Approximate values: calculated results with some random noise added.

Method: approximate hybrid DFT (HSE06); property: segregation energy (from the interior of Si); structure: Li as an interstitial at the interface of Si0.5Ge0.5 on Si(111) (1.95×10¹⁴ per cm²) (remark: the alloy is an ordered stand-in); value: about 0.0 eV.
For Bi substituting for N at the Al₀.₂₅Ga₀.₇₅N/GaN(0001) heterointerface (2.85×10¹⁴ per cm²), approximate hybrid DFT (HSE06) gives the segregation energy (from the interior of GaN) as 0.0 eV.
For the segregation energy (from the interior of Ge) for H_i at the Ge/Si(110) heterointerface (1.59×10¹⁴ per cm²), the approximate DFT (r2SCAN) value is 0.0 eV.
Applied to interstitial H at the Si₀.₇₅Ge₀.₂₅/Si(001) interface (1.69×10¹⁴ per cm²) (remark: the alloy is an ordered stand-in), approximate DFT (r2SCAN) gives the segregation energy (from the interior of Si) as about -0.05 eV.
In this work, the segregation energy (from the interior of InP) for interfacial Sc occupying Ga or In lattice sites in the In₀.₅Ga₀.₅As/InP(001) heterostructure (1.43×10¹⁴ per cm²) at the approximate DFT (r2SCAN) level is 0.02 eV.
Method: approximate DFT (r2SCAN); property: segregation energy (from the interior of Si0.25Ge0.75); structure: O as an interstitial at the interface of Ge on Si0.25Ge0.75(001) (1.59×10¹⁴ per cm²) (remark: the alloy is an ordered stand-in); value: 0.05 eV.
